Crystal, Symmetry, Theory, Remark, Result
amorphous Co30Fe33Hf19Ta18 alloy, -, ML-r2SCAN, a learned potential made the glass, energy of formation 0.02 eV/atom
monoclinic ordered SrHf0.5Zr0.5As2, P2/m, ML-r2SCAN, -, estimated band gap Eg 0.00 eV